Estimates for ideal, clean interfaces

[ML-estimated r2SCAN+rVV10] tetragonal YSi2 (001) on a cubic ScSb (100) substrate: interfacial work of separation = 0.98 J/m²